{"compound": "Ag₂Ba₂SeTe₂", "space_group": "C2/m", "method": "ML-r2SCAN+rVV10", "m_h* [m_e]": 0.64}
{"compound": "Cl₄F₈Pt₂RbTl₃", "space_group": "I4/mmm", "method": "ML-r2SCAN", "m_h* [m_e]": 2.30}
{"compound": "C₉H₆S₂", "space_group": "P1̄", "method": "ML-r2SCAN+rVV10", "m_h* [m_e]": 4.0}
{"compound": "CaCdI₂O₂Pb", "space_group": "Cm", "method": "ML-r2SCAN", "m_h* [m_e]": 1.33}
{"compound": "Rb2YTmSe4", "space_group": "P2/m", "method": "ML-r2SCAN+rVV10", "m_h* [m_e]": 0.71}
{"compound": "SmAsO4", "space_group": "P21/c", "method": "ML-r2SCAN", "m_h* [m_e]": 4.8}
{"compound": "AgCr₂O₇Rb", "space_group": "Pnma", "method": "ML-r2SCAN", "m_h* [m_e]": 8.7}
{"compound": "Li2Al2Te3Se", "space_group": "Amm2", "method": "ML-r2SCAN+rVV10", "m_h* [m_e]": 0.74}
{"compound": "C₁₃H₁₃Ta₃O₅", "space_group": "P1̄", "method": "ML-r2SCAN+rVV10", "m_h* [m_e]": 8.9}
{"compound": "NaP₂H₂₁C₁₇O₉", "space_group": "P1", "method": "ML-r2SCAN+rVV10", "m_h* [m_e]": 8.7}
{"compound": "SrErCuTe3", "space_group": "Cmcm", "method": "ML-r2SCAN", "m_h* [m_e]": 0.49}
{"compound": "LaP₄PaSr₂", "space_group": "P2/m", "method": "ML-r2SCAN+rVV10", "m_h* [m_e]": 0.60}
{"compound": "Br₈Na₂Pb₃", "space_group": "C2/m", "method": "ML-r2SCAN+rVV10", "m_h* [m_e]": 1.77}
{"compound": "HfIr₂Sb₂Zr", "space_group": "P4̄m2", "method": "ML-r2SCAN", "m_h* [m_e]": 0.59}
{"compound": "Ir₇O₄₆TiV₈W₇", "space_group": "Pm", "method": "ML-r2SCAN+U", "m_h* [m_e]": 3.5}
{"compound": "K₂PdS", "space_group": "Cmcm", "method": "ML-r2SCAN", "m_h* [m_e]": 1.30}